Estimated by a model fitted to DFT

I4/mmm K2MgH4(001) on Fm-3m PbSe(100) by ML-predicted r2SCAN+rVV10 -> work of separation W_sep 0.29 J m⁻²
PaAs2(001) (P4/nmm)/TiB(001) (Pnma) by ML-predicted r2SCAN+rVV10 -> work of separation W_sep 2.34 J m⁻²
Nb5Te4(100) (I4/m)/Bi2Ir2O7(110) (Fd-3m) by ML-predicted r2SCAN+rVV10 -> work of separation W_sep 1.54 J m⁻²
Fm-3m Ir2P(110) on P-43m Cu3VSe4(110) by ML-predicted r2SCAN+rVV10 (remark: this method failed a lab check: work of separation) -> work of separation W_sep 1.43 J m⁻²
LiCoO2(10-14) (R-3m)/NaCl(100) (Fm-3m) by ML-predicted r2SCAN+rVV10 -> work of separation W_sep 0.45 J m⁻²
ScPd3(100) (Pm-3m)/AgAlTe2(103) (I-42d) by ML-predicted r2SCAN+rVV10 (remark: this method failed a lab check: work of separation) -> work of separation W_sep 2.1 J m⁻²
HfRu(111) (Pm-3m)/ScRh3(111) (Pm-3m) by ML-predicted r2SCAN+rVV10 -> work of separation W_sep 4.09 J m⁻²
MnGa(001) (P4/mmm)/Ag(100) (Fm-3m) by ML-predicted r2SCAN+rVV10 -> work of separation W_sep 2.63 J m⁻²
CoSi2(111) (Fm-3m)/AlInN2(010) (Pmc2_1) [wurtzite (10-10)] by ML-predicted r2SCAN+rVV10 (remark: this method failed a lab check: work of separation) -> work of separation W_sep 2.54 J m⁻²
CuZn(110) on V-ended V2AlC(0001) (211 MAX structure) by ML-predicted r2SCAN+rVV10 (remark: this method has passed no lab check, and failed one on pairs that react) -> work of separation W_sep 4.09 J m⁻²
Ni3Se2(10-11) (R32)/PtAl(100) (P2_13) by ML-predicted r2SCAN+rVV10 -> work of separation W_sep 1.49 J m⁻²
Zr5Si3(10-10) (P6_3/mcm)/CaF2(110) (Fm-3m) by ML-predicted r2SCAN+rVV10 (remark: this method failed a lab check: work of separation) -> work of separation W_sep 1.22 J m⁻²
MgB2(10-10) (P6/mmm)/NiAs(10-10) (P6_3/mmc) by ML-predicted r2SCAN+rVV10 -> work of separation W_sep 1.8 J m⁻²
CaAg(001) (Cmcm)/YB6(110) (Pm-3m) by ML-predicted r2SCAN+rVV10 -> work of separation W_sep 2.56 J m⁻²
NbIr3(110) (Pm-3m)/NdSF(001) (P4/nmm) by ML-predicted r2SCAN+rVV10 (remark: this method failed a lab check: work of separation) -> work of separation W_sep 2.2 J m⁻²
CoGa(110) (Pm-3m)/MnTe(10-12) (P6_3/mmc) by ML-predicted r2SCAN+rVV10 (remark: this method failed a lab check: work of separation) -> work of separation W_sep 1.38 J m⁻²
MnPd(110) (P4/mmm)/Fe2B(101) (I4/mcm) by ML-predicted r2SCAN+rVV10 -> work of separation W_sep 3.3 J m⁻²
YPt2(110) (Fd-3m)/TaO2(110) (P4_2/mnm) by ML-predicted r2SCAN+rVV10 -> work of separation W_sep 2.15 J m⁻²
Ga2Se3(010) (Cc)/Na2O(110) (Fm-3m) by ML-predicted r2SCAN+rVV10 -> work of separation W_sep 1.5 J m⁻²
ZnO(11-20) (P6_3mc)/SeO2(100) (P4_2/mbc) by ML-predicted r2SCAN+rVV10 -> work of separation W_sep 0.46 J m⁻²
AlSb(110) (F-43m)/NiO(100) (Fm-3m) by ML-predicted r2SCAN+rVV10 -> work of separation W_sep 0.72 J m⁻²
P63/mmc Pt2Si3(0001) on I4/mmm VNi3(101) by ML-predicted r2SCAN+rVV10 -> work of separation W_sep 4.25 J m⁻²
Co(0001) (P6_3/mmc)/MgTe(10-10) (P6_3mc) by ML-predicted r2SCAN+rVV10 (remark: this method failed a lab check: work of separation) -> work of separation W_sep 1.12 J m⁻²
LiPd(10-10) (P-6m2)/SrMg2Sb2(0001) (P-3m1) by ML-predicted r2SCAN+rVV10 (remark: this method failed a lab check: work of separation) -> work of separation W_sep 1.92 J m⁻²